Machine-learning estimates, not calculations

[surrogate HSE06] zinc-blende GaAs, Ba_Ga-Fe_i complex: defect-pair binding energy for Ba_Ga(0) + Fe_i(+1) → Ba_Ga–Fe_i(+1) = 0.42 eV
[ML-HSE06] bixbyite In2O3, Ca on In's site next to Si on In's site: complex binding energy for total charge 0 = 0.67 eV
[estimated HSE06] silicon-I, substitutional N atom paired with a substitutional vanadium atom (remark: shallow levels aren't counted): transition level above valence band (0/-1) = 1.09 eV
[estimated HSE06] zinc-blende BAs, interstitially diffusing Au carrying total charge +1: energy barrier for diffusion (excluding formation) = 1.19 eV
[ML-predicted r2SCAN] GaP (space group F-43m), interstitial Pt atom in charge state +2, zinc-blende: migration enthalpy = 1.02 eV
[estimated HSE06] LiTaO3 (space group R3c), interstitially diffusing Ru [+1], rhombohedral: diffusion barrier = 1.99 eV
[estimated HSE06] 2H-WS2 (space group P63/mmc), C_S substitutional defect in the first coordination shell of an extra Fe atom between lattice sites: neutral binding energy = 2.68 eV
[ML-estimated HSE06] h-BN (space group P63/mmc), La on B's site next to Mg on B's site: stabilization energy of the pair in La_B(+1) + Mg_B(0) → La_B–Mg_B(+1) = 1.92 eV
[surrogate HSE06] wurtzite AlN, Fe_Al-Mn_Al complex (remark: shallow levels aren't counted): transition level above valence band (0/-1) = 2.24 eV
[estimated HSE06] α-quartz SiO2, Se on the O site next to a N_i interstitial (remark: shallow levels aren't counted): +1/0 thermodynamic level below the CBM = 4.46 eV
[ML-HSE06] SiGe, ordered as zinc blende (the real alloy is random), silver at a germanium site paired with antimony replacing a germanium atom: binding energy (positive if they attract) (Ag_Ge(-2) + Sb_Ge(+1) → Ag_Ge–Sb_Ge(-1)) = 0.63 eV
[ML-HSE06] ZB InP, first-neighbour pair formed by a single Ba atom replacing In and Mn at an interstitial site (remark: shallow levels aren't counted): position of the +1/0 level above the VBM = 0.84 eV
[ML-HSE06] 3C-SiC (space group F-43m), As on Si's site next to Ga on Si's site: binding energy with the Fermi level at mid-gap = 0.45 eV
[surrogate HSE06] monoclinic HfO2, Cd occupying one Hf site as a nearest neighbour of the Hf vacancy (remark: shallow levels aren't counted): thermodynamic -2/-3 level above the valence band = 2.39 eV
[ML-estimated HSE06] wurtzite ZnO, first-neighbour pair formed by substitutional Ga on the O site and Cl substituting for O: binding energy (positive if they attract) (Cl_O(+1) + Ga_O(+1) → Cl_O–Ga_O(+2)) = -0.14 eV
[ML-estimated HSE06] β-Ga2O3, substitutional aluminum on the gallium sublattice next to a potassium atom occupying a gallium site (remark: shallow levels aren't counted): CBM-referenced depth of ε(-1/-2) = 2.56 eV
[ML-estimated HSE06] α-Ge, complex of Sb at a Ge site and an extra, interstitial C atom: binding energy of the complex formed via Sb_Ge(+1) + C_i(-1) → Sb_Ge–C_i(0) = 0.48 eV
[estimated r2SCAN] MgO (space group Fm-3m), S in interstitial configuration, q = -2, rock-salt: migration barrier = 1.66 eV
[estimated HSE06] wurtzite GaN, Lu substituting Ga and migrating via a Ga vacancy with charge -3: kinetic barrier to long-range diffusion = 2.51 eV
[surrogate r2SCAN] Y2O3, interstitially diffusing B in the -1 charge state, bixbyite: migration energy = 1.78 eV
[ML-estimated HSE06] monoclinic ZrO2, Te_O-V_O pair: binding energy of the pair in charge state +2 = 1.54 eV
[ML-HSE06] B3 AlAs, complex of O substituting for As and a single Zr atom replacing Al at nearest-neighbour separation (remark: shallow levels aren't counted): transition level for +1/0 relative to the VBM = 0.76 eV
[ML-predicted r2SCAN] ZnS (space group F-43m), Se migration by the vacancy mechanism, zinc-blende, on S's site, paired with a vacancy of S, charge 0: kinetic barrier to long-range diffusion = 2.68 eV
[ML-HSE06] hexagonal La2O3, single Mg atom replacing La as a nearest neighbour of a single F atom replacing O: energy gain upon F_O(+1) + Mg_La(0) → F_O–Mg_La(+1) = 0.27 eV
[ML-r2SCAN] C (space group Fd-3m), As hopping via vacancies, diamond-cubic, on C's site, paired with a vacancy of C, charge -1: energy barrier for diffusion (excluding formation) = 8.46 eV
[surrogate HSE06] CuAu-I ordered InGaAs2, In monovacancy paired with Cu at a site normally held by In at nearest-neighbour distance, an ordered alloy: energy gain upon Cu_In(0) + v_In(-1) → Cu_In–v_In(-1) = 0.6 eV
[ML-estimated HSE06] Hf0.5Zr0.5O2 in hafnia's polar orthorhombic form, with Hf and Zr in alternate (001) planes, Zr vacancy beside an Al_Hf substitution (remark: shallow levels aren't counted): position of the 0/-1 level above the VBM = 1.21 eV
[ML-predicted r2SCAN] BeO (space group P63mc), W atom at an interstitial site carrying total charge +3, wurtzite: diffusion barrier = 2.24 eV
[ML-predicted r2SCAN] garnet Y3Al5O12, interstitial Ge atoms with charge +4: migration barrier = 1.43 eV
[surrogate HSE06] CdTe (space group F-43m), interstitial Cr in charge state +1, zinc-blende: activation energy for migration = 0.49 eV
[ML-predicted r2SCAN] TaC, S_C-V_C pair, rock-salt: kinetic barrier to long-range diffusion = 3.81 eV
[surrogate HSE06] zinc-blende ZnSe (space group F-43m), Fe on Zn's site next to interstitial Li: binding energy of the neutral pair = 0.13 eV